Approximate values from a learned model

| Formula | Symmetry | Theory | Result |
|---|---|---|---|
| Ti₄Mn₃Te₈Mo₂O₄ | P1, triclinic | ML-r2SCAN | spin polarisation at Fermi level -26 % |
| Mg₅CBi₂ | I-4m2, tetragonal | ML-r2SCAN | reflectance (633 nm) 45.2 % |
| Li₆Ni₇ | R-3m, rhombohedral | ML-r2SCAN | mean sound speed 3.47 km/s |
| Mg₂Pt₂Sn | C2/c, monoclinic | ML-r2SCAN | interband ε2 (0.75 eV) 41.8 |